Calculated results with some random noise added

With approximate r2SCAN, we obtain for bromine migration by the interstitial mechanism in ZrSiO4 (space group I41/amd) (zircon-type, charge +1) a kinetic barrier to long-range diffusion (along [0 0 1]) of 0.35 eV.
Calculations on a nearest-neighbor pair of a F_i interstitial and B at a C site in 4H-SiC with approximate HSE06 yield an equilibrium binding energy at mid-gap of 0.36 eV.
With approximate HSE06, we obtain for B on Ga's site next to Be on Ga's site in zinc-blende GaAs a binding energy (positive if they attract) (Fermi level at the conduction band's bottom) of -0.12 eV.
With approximate HSE06, we obtain for the N_O-V_Zn pair in InGaZnO4 (space group P2/m) (an ordered alloy) (remark: N_O–v_Zn(+2) can rearrange into a lower defect; the host may rearrange around N_O–v_Zn(+2); the host may rearrange around N_O–v_Zn(+1); N_O–v_Zn can rearrange into a lower defect) an energy of the +2/+1 transition above the valence band top of 2.03 eV.
With approximate HSE06, we obtain for the 1NN complex of the La-on-Hf substitution with a vacant O site in HfSiO4 (space group I41/amd) an energy lowering upon pairing, La_Hf(-1) + v_O(-1) → La_Hf–v_O(-2) of 0.34 eV.
With approximate HSE06, we obtain for the Li_Ga-F_i pair in wurtzite GaN (remark: Li_Ga–F_i can rearrange into a lower defect) a ε(-2/-3) referenced to the valence band edge of 2.22 eV.
Calculations on a single Ti atom replacing Hf directly beside Ga occupying one Hf site in HfZrO4 (space group Pc) (an ordered alloy) with approximate HSE06 (remark: the host may rearrange around Ga_Hf–Ti_Hf(+1)) yield a E(+1/0) − E_VBM of 0.17 eV.
With approximate r2SCAN, we obtain for interstitial vanadium diffusion in InP (space group F-43m) (zinc-blende, q = +2, unpaired electrons: 3) a migration barrier (in all three dimensions) of 0.55 eV.
With approximate HSE06, we obtain for calcium in place of one hafnium atom next to a scandium atom occupying a hafnium site in monoclinic HfO2 (remark: the host may rearrange around Ca_Hf–Sc_Hf(0); the host may rearrange around Ca_Hf–Sc_Hf(-1)) a position of the 0/-1 level above the VBM of 0.69 eV.
With approximate HSE06, we obtain for the nearest-neighbour pair of the F_O substitutional defect and the Ca_Al substitutional defect in α-Al2O3 a position of the 0/-2 level above the VBM of 7.01 eV.
Calculations on B substituting for Mg next to substitutional Na on the Mg sublattice in rock-salt MgO with approximate HSE06 yield a binding energy for B_Mg(+1) + Na_Mg(0) → B_Mg–Na_Mg(+1) of 0.77 eV.
With approximate r2SCAN, we obtain for vacancy-mediated Zr diffusion in BAs (space group F-43m) (zinc-blende, on B's site, paired with a vacancy of B, charge -2) a rate-limiting migration barrier (in all three dimensions) of 2.61 eV.
Calculations on As in interstitial configuration, q = +5 in BN (space group F-43m) (zinc-blende) with approximate HSE06 (remark: In r2SCAN a form with the displaced host atom further from the guest, or the host further rearranged, lies up to 1.0 eV below the lowest compact form) yield a kinetic barrier to long-range diffusion (in all three dimensions) of 8.07 eV.
With approximate r2SCAN, we obtain for the F interstitial in TaC (rock-salt) a long-range migration barrier (in all three dimensions) of 1.31 eV.
Calculations on Ga on Si's site next to interstitial H in α-quartz SiO2 (space group P3221) with approximate HSE06 yield a fixed-charge binding energy (q = 0) of 1.69 eV.
Calculations on S migration by the vacancy mechanism in Y3Al5O12 (space group Ia-3d) (garnet, on O's site, paired with a vacancy of O, charge +2) with approximate r2SCAN yield a migration energy (in all three dimensions) of 2.15 eV.
Calculations on a Sb atom occupying a Si site paired with a vacant Si site in SiGe, ordered as zinc blende (the real alloy is random) with approximate HSE06 (remark: Sb_Si–v_Si(+1) can rearrange into a lower defect; Sb_Si–v_Si(0) can rearrange into a lower defect; Sb_Si–v_Si can rearrange into a lower defect) yield a E_C − ε(+1/0) of 0.58 eV.
With approximate HSE06, we obtain for the Ta_Mo-V_S complex in bulk 2H-MoS2 (remark: at or just beyond a band edge in HSE06) a 0/-1 thermodynamic level (from VBM) of 0.37 eV.
Calculations on Na substituting for Zn immediately neighbouring the Zn vacancy in wurtzite ZnO (space group P63mc) with approximate HSE06 yield a ε(-2/-3) − E_V of 1.84 eV.
Calculations on a nearest-neighbor pair of the Ti vacancy and a F_O substitution in anatase TiO2 with approximate HSE06 (remark: the host may rearrange around F_O–v_Ti(0); the host may rearrange around v_Ti(0)) yield a binding energy of the neutral pair of 2.5 eV.
Calculations on Ca replacing a Sn atom in rutile SnO2 (space group P42/mnm) with approximate HSE06 yield a +1/0 thermodynamic level (from VBM) of 0.75 eV.
With approximate HSE06, we obtain for N on Te's site next to a vacancy of Te in ZnTe (space group F-43m) (remark: the host may rearrange around N_Te–v_Te(-1); N_Te–v_Te can rearrange into a lower defect) a (+1/-1) level measured from the valence band maximum of 1.38 eV.
Calculations on In on Cd's site next to a vacancy of Te in zinc-blende CdTe with approximate HSE06 yield a complex binding energy for total charge -1 of 0.84 eV.
Calculations on Na migration by the interstitial mechanism in Si2N2O (space group Cmc21) (orthorhombic, charge +1) with approximate r2SCAN yield a hopping barrier for long-range diffusion (along [0 0 1]) of 0.19 eV.